Predictions of a model fitted to DFT for materials that may not exist:

ML-r2SCAN meta-GGA run on La8RuIrAu2 (space group P2/m) finished: estimated electronic band gap = 0.00 eV
ML-r2SCAN meta-GGA run on CoCu7 (space group #225) finished: estimated electronic band gap = 0.00 eV
ML-r2SCAN meta-GGA run on Ta6Mo5Sb (space group Immm) finished: estimated electronic band gap = 0.00 eV
ML-r2SCAN meta-GGA run on Sb6O7(SO4)2 (space group #45) finished: estimated electronic band gap = 3.84 eV
ML-r2SCAN+rVV10 run on TiV2Te6 (space group #2) finished: estimated electronic band gap = 0.00 eV
ML-r2SCAN meta-GGA run on Ca2Ir5Ga4 (space group Fmmm) finished: estimated electronic band gap = 0.00 eV
ML-r2SCAN+rVV10 run on KGe2Si5Sb (space group #160) finished: estimated electronic band gap = 0.24 eV
ML-r2SCAN+rVV10 run on CsTaTi13Te3N12 (space group #47) finished: estimated electronic band gap = 0.00 eV
ML-r2SCAN+rVV10 run on Li3SrNiBi5 (space group #12) finished: estimated electronic band gap = 0.00 eV
ML-r2SCAN meta-GGA run on Y2Bi5P2 (space group #123) finished: estimated electronic band gap = 0.00 eV
ML-r2SCAN meta-GGA run on NaZn3 (space group #194) finished: estimated electronic band gap = 0.00 eV
ML-r2SCAN meta-GGA run on Rb2Na2CeS4 (space group #132) finished: estimated electronic band gap = 1.25 eV